Hg2CdS3 (Cmc21), interstitial S, in the growth that favours it most by ML-r²SCAN with HSE06 band edges (remark: further charges may be stable) => formation energy with the Fermi level at midgap 1.13 eV
AlZn2SbS2 (Cmc2_1, no. 36), Mg replacing Al (MgAl), Δμ at the growth limit of lowest defect ΔHf by ML-r²SCAN with HSE06 band edges (remark: further charges may be stable) => formation energy with the Fermi level at midgap 0.91 eV
VGaO4 (I4_1/amd, no. 141), Sc replacing Ga (Sc_Ga), Δμ at the growth limit of lowest defect ΔHf by ML-r²SCAN with HSE06 band edges (remark: further charges may be stable) => formation energy with the Fermi level at midgap 0.49 eV
wurtzite-derived Mg2PN3, Cu at an interstitial site (Cu_i), Δμ at the growth limit of lowest defect ΔHf by ML-r²SCAN with HSE06 band edges (remark: further charges may be stable) => formation energy with the Fermi level at midgap 4.88 eV
CuYO2 (P6_3/mmc, no. 194), Mg replacing Cu (MgCu), Δμ at the growth limit of lowest defect ΔHf by ML-r²SCAN with HSE06 band edges (remark: further charges may be stable) => formation energy with the Fermi level at midgap 2.89 eV
La3Cu3Bi4 (I-43d), interstitial Mg, in the growth that favours it most by ML-r²SCAN+rVV10 with HSE06 band edges (remark: further charges may be stable) => formation energy with the Fermi level at midgap 3.38 eV
ScCuSe2 (I-42d, no. 122), N replacing Se (NSe), Δμ at the growth limit of lowest defect ΔHf by ML-r²SCAN with HSE06 band edges (remark: further charges may be stable) => formation energy with the Fermi level at midgap 1.94 eV
SnAuSc (F-43m, no. 216), Co replacing Sc (CoSc), Δμ at the growth limit of lowest defect ΔHf by ML-r²SCAN with HSE06 band edges (remark: further charges may be stable) => formation energy with the Fermi level at midgap 1.51 eV
LuLa3O6 (C2/m, no. 12), H at an interstitial site (H_i) by an ML model of the study of a defect (r²SCAN, against HSE06's band edges) (remark: further charges may be stable) => defect formation energy E_f (EF at midgap, most favorable chemical potentials) 0.76 eV
As2S3 (P2_1/c, no. 14), S vacancy (VS), Δμ at the growth limit of lowest defect ΔHf by ML-r²SCAN+rVV10 with HSE06 band edges (remark: further charges may be stable) => formation energy with the Fermi level at midgap 0.84 eV
ordered Sb2Se1.5S1.5 (Pmc2_1, no. 26), Fe replacing Sb (FeSb) by an ML model of the study of a defect (r²SCAN+rVV10, against HSE06's band edges) (remark: further charges may be stable) => defect formation energy E_f (EF at midgap, most favorable chemical potentials) 0.93 eV
TaScO4 (P2/c, no. 13), Al at an interstitial site (Al_i) by an ML model of the study of a defect (r²SCAN, against HSE06's band edges) (remark: further charges may be stable) => defect formation energy E_f (EF at midgap, most favorable chemical potentials) -1.33 eV